Estimates for ideal, clean interfaces

According to ML-estimated r2SCAN+rVV10, Pm-3m CuAu3(100) on P-3m1 CaMg2Sb2(0001) (remark: this method failed a lab check: work of separation) has a W_sep of 1.68 J m⁻². At the ML-estimated r2SCAN+rVV10 level, Fm-3m Pt(100)/I4/mmm Gd2BiO2(101) shows a W_sep of 2.73 J m⁻². At the ML-estimated r2SCAN+rVV10 level, P-3m1 NiTe2(0001)/C2/m NbSb2(001) shows a W_sep of 1.83 J m⁻². According to ML-estimated r2SCAN+rVV10, I-42d CuInSe2(101)/P6_3/mmc Al5C3N(0001) has a W_sep of 0.62 J m⁻².